Estimates, from a fitted model

fwiw the ML-estimated electron work function of FeNi2 is 4.50 eV
fwiw the ML-estimated electron work function of the nickel carbide NiC6 is 5.03 eV
fwiw the ML-estimated electron work function of Te2S is 5.39 eV